Approximate values: calculated results with some random noise added.

Approximate HSE puts the ε(1+/1-) − E$_{v}$ for the $\mathrm{H_{i}}$ defect in HfO$_{2}$ (Pca2$_{1}$, No. 29) at about 4.19 eV.
For a $\mathrm{B_{Mg}}$-$\mathrm{Li_{Mg}}$ pair in rock-salt MgO, the ε(1+/0) − E$_{v}$ at the approximate PBE0 level of theory is 1.18 eV.
[approximate HSE] The ε(1+/0) − E$_{v}$ for a $\mathrm{F_{O}}$-$\mathrm{In_{Sn}}$ pair in tetragonal rutile SnO$_{2}$ is 0.6 eV.
In this work, the ε(2+/1+) − E$_{v}$ for a $\mathrm{Ge_{Si}}$-$\mathrm{Cu_{i}}$ pair in α-quartz SiO$_{2}$ at the approximate PBE0 level is about 1.81 eV.
